Surrogate-model predictions

formula & space group & system & theory & remark & result \\
\hline
tetragonal SrTiO3 & - & single Ba atom replacing Ti in the first coordination shell of substitutional Nb on the Ti site & surrogate HSE06 & shallow levels aren't counted & thermodynamic +1/-1 level above the valence band 1.34 eV \\
zinc-blende GaAs & - & S_As substitution next to Zr on the Ga site & ML-predicted HSE06 & - & binding energy at E_F = mid-gap -0.3 eV \\
h-BN & - & Br on N's site next to a vacancy of N & ML-estimated HSE06 & - & charge-conserving binding energy for Br_N(+2) + v_N(0) → Br_N–v_N(+2) 0.99 eV \\
zinc-blende InP & - & Ga on In's site next to Na on In's site & ML-predicted HSE06 & - & reaction energy gain for Ga_In(0) + Na_In(0) → Ga_In–Na_In(0) 0.17 eV \\
B1 MgO & - & complex of substitutional Ca on the Mg sublattice and a H_i interstitial & estimated HSE06 & shallow levels aren't counted & transition level above valence band (+1/-1) 4.76 eV \\
monoclinic ZrO2 & - & As replacing a Zr atom next to Ca replacing a Zr atom & surrogate HSE06 & - & energy released by the reaction As_Zr(+1) + Ca_Zr(-2) → As_Zr–Ca_Zr(-1) 0.81 eV \\
InGaZnO4 & P2/m & nearest-neighbor pair of S substituting for O and Mg replacing a Ga atom, an ordered alloy & ML-HSE06 & - & defect-pair binding energy for Mg_Ga(-1) + S_O(0) → Mg_Ga–S_O(-1) -0.04 eV \\
bixbyite In2O3 & - & nearest-neighbor pair of substitutional iron on the indium sublattice and a fluorine atom occupying an oxygen site & estimated HSE06 & - & energy gain upon F_O(+1) + Fe_In(0) → F_O–Fe_In(+1) 0.06 eV \\
wurtzite ZnO & P63mc & 1NN complex of As at a site normally held by O with substitutional Sn on the Zn site & ML-estimated HSE06 & - & binding energy with pair and constituents neutral 2.35 eV \\
tetragonal rutile SnO2 & - & S_O-H_i pair & ML-HSE06 & - & binding energy, neutral complex from neutral partners 0.16 eV \\
GaSb & - & diffusing Hf interstitials [+1], zinc-blende & ML-predicted HSE06 & - & migration barrier 1.64 eV \\
HfO2 & P21/c & N interstitial, q = +3, monoclinic & ML-r2SCAN & - & migration barrier 1.94 eV \\
wurtzite GaN & P63mc & interstitial Li next to interstitial Ni & ML-predicted HSE06 & shallow levels aren't counted & transition level below conduction band (+2/+1) 1.89 eV \\
anatase (TiO2) & - & first-neighbour pair formed by Ca substituting for Ti and the N-on-O substitution & ML-HSE06 & - & neutral-state association energy 2.71 eV \\
AlN & P63mc & Sb in interstitial configuration, q = +1, wurtzite & ML-estimated HSE06 & - & energy barrier for diffusion (excluding formation) 1.58 eV \\
hexagonal La2O3 & - & Ga in place of one La atom paired with interstitial Cr & ML-HSE06 & shallow levels aren't counted & (+3/+2) level measured from the valence band maximum 1.94 eV \\